Surrogate-model predictions

Compound	System	Theory	Result
3C-SiC	Sn(C) diffusing via V(C) in charge state -2	estimated HSE06	migration energy 5.68 eV
tetragonal ZrO2	Si interstitial in charge state 0	estimated r2SCAN	long-range migration barrier 1.33 eV